Estimated by a model fitted to DFT

{"formula": "IrSi(010)/V2AlC(0001) stack", "xc": "estimated r2SCAN+rVV10", "ideal work of separation (W_sep) [J m-2]": 4.96}
{"formula": "Pt2Si(101)/Al2TiO5(010) stack", "xc": "estimated r2SCAN+rVV10", "remark": "this method failed a lab check: work of separation", "ideal work of separation (W_sep) [J m-2]": 0.78}
{"formula": "Cu(110)/Ba4Sb2O(001) stack", "xc": "estimated r2SCAN+rVV10", "remark": "this method failed a lab check: work of separation", "ideal work of separation (W_sep) [J m-2]": 1.31}
{"formula": "YCo5(10-10)/Al(111) stack", "xc": "estimated r2SCAN+rVV10", "ideal work of separation (W_sep) [J m-2]": 4.02}